compound; space group; method; remark; result
ZnSiAg2Hg2Te4S8; P-1, triclinic; ML-r2SCAN; -; estimated band-gap energy 1.3 eV
TixSn1−xO2 (x = 0.7) on top of 4H-SiC; -; ML-r2SCAN with hybrid band edges; "a learned potential made the glass; this method failed a lab check"; conduction-band offset ΔEc (Ti0.7Sn0.3O2 minus 4H-SiC) -0.4 eV